| crystal | functional | remark | work of separation (WoS) [J m⁻²] |
|---|---|---|---|
| Tl(0001) on BaO(110) (rock salt structure) | ML-r²SCAN+rVV10 | this method failed a lab check | 0.80 |
| Tl(0001) on VC(001) (rock salt structure) | ML-r²SCAN+rVV10 | this method failed a lab check | 1.04 |
| La(111) on ZnO(11−20) (wurtzite structure) | ML-r²SCAN+rVV10 | this method failed a lab check | 2.41 |
| Sb(0001) bonded to lithiophosphate-type Li3PO4(110) | ML-r²SCAN+rVV10 | this method failed a lab check | 0.21 |
| Ga(010) on Pd2Si(10−11) (Fe2P structure) | ML-r²SCAN+rVV10 | this method failed a lab check | 2.28 |
| RuAl(110) on BeO(11−20) (wurtzite structure) | ML-r²SCAN+rVV10 | this method failed a lab check | 0.89 |
| Tl(0001) on Sr-ended SrHfO3(101) (orthorhombic perovskite structure) | ML-r²SCAN+rVV10 | this method failed a lab check | 0.60 |
| Rh(111) bonded to Zr-terminated orthorhombic perovskite-type CaZrO3(010) | ML-r²SCAN+rVV10 | this method failed a lab check | 1.70 |
| Sb(0001) bonded to zabuyelite-type Li2CO3(001) | ML-r²SCAN+rVV10 | this method failed a lab check | 0.21 |
| Ga(010) on Ti-ended Ti2AlN(0001) (211 MAX structure) | ML-r²SCAN+rVV10 | this method failed a lab check | 3.78 |
| Os(0001) bonded to Hf-terminated orthorhombic perovskite-type SrHfO3(101) | ML-r²SCAN+rVV10 | this method failed a lab check | 1.62 |
| Au(111) on Sn-ended Ti2SnC(0001) (211 MAX structure) | ML-r²SCAN+rVV10 | this method failed a lab check | 1.92 |
| Os(0001) bonded to orthorhombic perovskite-type SrSnO3(001) | ML-r²SCAN+rVV10 | this method failed a lab check | 2.26 |
| Tl(0001) bonded to Co2Si-type Ni2Si(101) | ML-r²SCAN+rVV10 | this method failed a lab check | 1.72 |
| Pd(111) bonded to Mg-terminated aluminium diboride-type MgB2(0001) | ML-r²SCAN+rVV10 | this method failed a lab check | 4.11 |
| V(110) bonded to TaN-terminated ε-Fe2N-type Ta2N(11−21) | ML-r²SCAN+rVV10 | this method failed a lab check | 4.72 |